Estimates from a network trained on simulations for materials that may not exist (not first-principles results):

With ML-r²SCAN+rVV10, we obtain for tetragonal YB$_{4}$(100)/cubic Pt(111), coincidence cell 2 (remark: this method failed a lab check) a work of separation of 3.74 J/m².

Calculations on Mg2BeSe3 (Cc) with ML-r²SCAN and r²SCAN+rVV10 yield an electronic permittivity of 4.73.

With ML-DFT-HSE06, we obtain for K2YBr5F (Cm) an estimated band gap of 2.00 eV.

With ML-DFT-r2SCAN, we obtain for the point defect $\mathrm{V_{Cu}}^{0}$ in hexagonal Hf$_{6}$CuSb$_{2}$ (P$\bar{6}$2m, hexagonal) (μ_Cu at the Cu-rich limit) a formation energy of 1.81 eV.

With ML-r²SCAN+rVV10 with HSE06 band edges, we obtain for the Re(0001)/SnO monolayer junction (remark: this method failed a lab check) an electron barrier of 1.59 eV.

With ML-r²SCAN+rVV10, we obtain for monoclinic AgC$_{6}$O$_{2}$N$_{2}$H$_{5}$S (P2$_{1}$/c, monoclinic) a shear modulus of 7.6 GPa.

With ML-r²SCAN+rVV10, we obtain for Ce and Ac on each other's sites in K3Ce2AcS6 (C2/m) (charge: 0) an energy to exchange two nearby atoms of 0.11 eV.

Calculations on La0.5Y0.5LuO3/Ba0.5Ca0.5TiO3 on CaHfO3(001) with an ML model of a dielectric-dependent hybrid+SOC (remark: this method failed a lab check) yield an electron barrier from the first layer into the second of -3.42 eV.

Calculations on amorphous BTmO3 on GaN with ML-r²SCAN with hybrid band edges (remark: a learned potential made the glass; this method failed a lab check; 4f levels left out) yield an electron barrier of 2.83 eV.

Calculations on the Cu(110)/MoSe$_{2}$ monolayer junction with ML-r²SCAN+rVV10 yield a unrelaxed work of separation of 1.01 J/m².

With ML-DFT-r2SCAN, we obtain for the (211) surface of cubic MgFeRhIr (F$\bar{4}$3m, cubic) a work function of 4.13 eV.

With ML-r²SCAN+rVV10, we obtain for cubic CuBr(110)/monoclinic ZrS$_{3}$(001) (remark: this method failed a lab check) a work of separation of 0.20 J/m².

With ML-DFT-r2SCAN, we obtain for the (0001) surface of Ta7V12N20 (P63/mmc) a surface energy of 2.36 J/m².

Calculations on the (001) surface of triclinic Rb$_{2}$MnSe$_{2}$S (P$\bar{1}$, triclinic) (from the bulk band edges) with ML-DFT-HSE06 yield an ionization energy of 4.35 eV.

With ML-DFT-r2SCAN, we obtain for the Mn$_{3}$Hf/amorphous HfSiO$_{4}$ interface, interfacial oxygen 4.5 nm⁻² (remark: a learned potential made the glass) a unrelaxed work of separation of 2.12 J/m².

Calculations on the point defect $\mathrm{Ca_{Ag}}$ in tetragonal AgGa$_{3}$As$_{2}$Se$_{2}$ (P$\bar{4}$m2, tetragonal) (in the growth limit that most favours this defect) with ML-r²SCAN with HSE06 band edges (remark: further charges may be stable) yield a formation energy with Fermi level in mid gap of 1.17 eV.

With an ML model of a learned potential, we obtain for amorphous Si30Sb13Se43Te14 a density of 3.80 g/cm³.

With ML-r²SCAN+U, we obtain for monoclinic Li$_{3}$Fe$_{2}$O$_{5}$ (Cc, monoclinic) a formation energy of -1.87 eV per atom.

With an ML model of the study of adsorption in HSE06+D4 (starting from r²SCAN+rVV10's structures), we obtain for the (001) surface of orthorhombic S$_{7}$Mg (Pmmm, orthorhombic) an adsorption energy of CO by HSE06+D4 of -0.13 eV.

With ML-r²SCAN on a learned potential's paths, we obtain for Y migration by the vacancy mechanism in YBeCuO6 (P2/c) (charge: 2, path: the easiest) a migration barrier of 2.53 eV.

Calculations on the (001) surface of monoclinic C$_{5}$H$_{5}$NO$_{3}$SZn (P2$_{1}$/c, monoclinic) (from the bulk band edges) with ML-DFT-HSE06 yield an ionization energy of 6.94 eV.

With ML-r²SCAN+rVV10, we obtain for rhombohedral LaAlO$_{3}$(11$\bar{2}$0)/orthorhombic Ge$_{2}$ON$_{2}$(100) (remark: this method failed a lab check) a work of separation of 2.74 J/m².

Calculations on the (10$\bar{2}$) surface of monoclinic BiFeVO$_{5}$ (P2$_{1}$/c, monoclinic) (from the bulk band edges) with ML-DFT-r2SCAN yield an ionization energy of 5.06 eV.

Calculations on the HfIr/amorphous Al$_{2}$O$_{3}$ interface with ML-DFT-r2SCAN (remark: a learned potential made the glass) yield a unrelaxed work of separation of 3.23 J/m².